Surrogate-model predictions

Within ML-estimated r2SCAN+rVV10, CsBr(110)/rhombohedral LaAlO₃(101̄4) is found to have a work of separation of 0.5 J/m². Within ML-estimated r2SCAN+rVV10, Ta₂B(001)/TaN(112̄0) [P6̄2m] is found to have a work of separation of 4.9 J/m². V(100)/InP(100) was studied in ML-estimated r2SCAN+rVV10 (remark: this method failed a lab check: work of separation), where its work of separation equals 3.6 J/m². Within ML-estimated r2SCAN+rVV10, CoAl(110) on BaWO₄(001) (remark: this method failed a lab check: a work of adhesion's change between two substrates) is found to have a work of separation of 0.5 J/m². ZrN(100)/Zr₂Si(101) was studied in ML-estimated r2SCAN+rVV10, where its work of separation equals 2.7 J/m². TmIn₃(100)/ScPO₄(110) was studied in ML-estimated r2SCAN+rVV10 (remark: this method failed a lab check: work of separation), where its work of separation equals 0.9 J/m². ThN(100)/NdSe₂(100) was studied in ML-estimated r2SCAN+rVV10 (remark: this method failed a lab check: work of separation), where its work of separation equals 1.5 J/m². Within ML-estimated r2SCAN+rVV10, CrB₄(001)/YPt₂(111) is found to have a work of separation of 4 J/m².